Estimates, from a fitted model

Columns: ML-estimated fusion temperature [K]; ML-estimated formation enthalpy [eV/atom]; ML-estimated thermal conductivity [W/(cm K)]; ML-estimated Debye θ [K]
NBr$_{3}$ 249 0.20 0.0133 120
Rh$_{3}$Ba$_{2}$Se$_{2}$ (R$\bar{3}$m, no. 166) 1517 -1.02 0.059 220
DyGd 1508 -0.08 0.079 170
Rb2Sr2Cd7Cl20 795 -1.75 0.0059 170
BaF₃K 1324 -3.67 0.0242 280
Rb$_{6}$SbTe$_{3}$Br$_{21}$ 820 -1.10 0.00390 130
NaYbTe$_{2}$ (I$\bar{4}$2d, no. 122) 1321 -1.41 0.0122 160
AsBr₃O 334 -0.61 0.0089 130
Co3Ag3BiPS9 1071 -0.39 0.0061 230
Yb$_{3}$GeC$_{18}$ 2040 -0.05 0.225 460
EuAl 1229 -0.41 0.052 230
NaAl 771 -0.06 0.125 330
BaCs$_{2}$Ca(PO$_{4}$)$_{2}$ (P$\bar{3}$m1, no. 164) 1596 -2.99 0.0148 330
Ta$_{0.96}$Nb$_{0.04}$C$_{0.94}$ 4019 -0.74 0.52 600
ZrGe$_{2}$Pd 1524 -0.75 0.135 350
Sn$_{2}$RuI$_{11}$ 495 -0.33 0.0053 100